Wherever a method is named below, the value is a machine-learned estimate of what it would give, not a calculation or measurement. Some random noise has been added.

For a defect pair in In2O3 (Ia-3) with one Sr atom in place of a host In atom next to an extra Ru atom between lattice sites, the defect binding energy (pair and separate parts all uncharged, positive means bound) at the estimated HSE06 level of theory is about 3.6 eV.
Using estimated r2SCAN, we find that the impurity-modified work of separation for the Pb(111)/rock salt-type NaCl(110) boundary decorated with 2.7 atoms of O per square nanometre (remark: not checked against measurements) is 0.4 J/m².
Question: For Al substituting for Si at the interface that Si(110) forms with Sc2Pt (relaxed from COD 2106085) (remark: an idealized interface), what is the energy of segregation (dopant at the optimal interface site minus dopant in the semiconductor) in estimated r2SCAN? Answer: about -0.74 eV.
The estimated r2SCAN number for the relaxed separation work of a layer of Co(0001) on a substrate of TaN(110) (rock salt structure) with 1/2 ML of O sandwiched between them (remark: not checked against measurements) is about 1.11 J/m2.
If estimated r2SCAN is used for Al on a host lattice site at the plane of contact between TaSn2 and SiGe(001) (remark: an idealized interface), the resulting segregation energy is about -1.05 eV.
With estimated r2SCAN, the segregation energy (minimum dopant energy over interface sites minus its energy within the semiconductor) for the Ta interstitial at an interface site in the Ti2Cu3/Ge(001) stack (remark: an idealized interface) is about -3.2 eV.
What does estimated HSE06 give for the neutral-pair binding energy of the Sc_i defect in the first coordination shell of an interstitial Ni atom in C? 4.5 eV.
Estimated segregation energy (best interface site versus semiconductor bulk, negative values favour pile-up) for substitutional Bi on the Si site sitting between the Sr (fcc) film and the Si(110) surface (remark: an idealized interface) (estimated r2SCAN): -3.0 eV.
According to estimated r2SCAN, the relaxed adhesion energy (work per area to split the interface, minimized over which surface keeps the impurity) for a film of Sn(100) on Hf-ended HfB2(0001) (aluminium diboride structure) with S at a coverage of 1.30 ML at the interface (remark: not checked against measurements) equals 0.10 J/m2.
The estimated r2SCAN+rVV10 value of the work of separation (relaxed, with the impurity staying on whichever surface gives the lower energy) for Ir(001) bonded to bismite-type Bi2O3(010) with F at a coverage of 3/4 ML in between (remark: this method failed a lab check: a work of adhesion's change between two substrates) is 1.1 J/m².
Estimated pair binding strength (energy by which the neutral pair lies below its separate neutral constituents) for SnO2 containing an interstitial Ni atom and interstitial N as nearest neighbours (estimated HSE06): 3.3 eV.
At the estimated r2SCAN level, the segregation energy for substitutional Ga on the Ge site at the plane of contact between amorphous Sc0.9Si0.1O1.55 and Ge(001) (remark: an idealized interface; a learned potential made the glass) is about -0.4 eV.
In this work, the pairing energy (isolated neutral defects minus neutral pair, positive if bound) for S occupying one Si site as a nearest neighbour of an extra H atom between lattice sites in SiGe (F-43m) at the estimated HSE06 level is 1.5 eV.
The estimated HSE06 result for the pair binding energy of a defect pair in Si with a single Na interstitial next to an interstitial Ru atom (remark: all defects neutral) is about 1.0 eV.
With exchange and correlation described by estimated HSE06, the complex binding energy (sum of the two neutral formation energies minus that of the neutral pair) for germanium containing interstitial Co and one Nb atom in place of a host Ge atom as nearest neighbours is 1.47 eV.
For the segregation energy (best interface site versus semiconductor bulk, negative values favour pile-up) of a single Hf interstitial at the boundary between SiGe(001) and a film of Yb3Si5 (remark: an idealized interface), estimated r2SCAN yields about -1.5 eV.
